Approximate values: calculated results with some random noise added.

Our approximate DFT-HSE06 estimate of the binding energy of the complex for neutral pair from neutral constituents (energy released on pairing) for Be on B's site next to interstitial H in h-BN (P63/mmc) is 4.88 eV.
The approximate DFT-r2SCAN number for the ΔE_seg (deepest site) of Os in Cu at 550 K is -0.46 eV.
The approximate DFT-r2SCAN number for the binding energy of the complex for O(N) (q = +1) + P(N) (q = 0) → (O(N)–P(N)) (q = +1) (energy released on pairing) of a P–O defect pair (P(N)–O(N)) in GaN is 0.03 eV.
With the approximate r2SCAN (VASP, relaxed, spin orbit: False) functional, the segregation energy E_seg from the bulk for the Sb impurity occupying Si site 1 in the amorphous Ti0.50Si0.50 contact film on Si (sample 12, neighbouring atoms: 2 Ti and 2 Si) works out to about -1.20 eV.
For Pm-3m ScPt3(110) on I-43d Sc4C3(110) (remark: this method failed a lab check: work of separation), the work of separation W_sep expected from approximate r2SCAN+rVV10 is about 3.6 J/m2.
Question: For the interface of Si0.75Ge0.25 grown on (001) silicon (remark: the alloy is an ordered stand-in), what is the conduction band offset (Si0.75Ge0.25 relative to Si) in approximate DFT-r2SCAN? Answer: about -0.10 eV.
With exchange and correlation described by approximate DFT-HSE06, the (-1/0) charge transition level below the CBM for an In–Ca defect pair (In(Hf)–Ca(Hf)) in monoclinic HfO2 (P21/c, monoclinic) (remark: the host may rearrange around Ca_Hf–In_Hf(0); the host may rearrange around Ca_Hf–In_Hf(-1)) is about 4.7 eV.
Estimated binding energy of the complex for neutral pair from neutral constituents (energy released on pairing) for N on O's site next to interstitial H in rutile GeO2 (P42/mnm) (approximate DFT-HSE06): about 3.30 eV.
Note that the approximate DFT-r2SCAN work of adhesion Wad for rigid separation for crystalline HfTaC2/a-HfSiO4 (remark: a learned potential made the glass) is 1.25 J/m2.
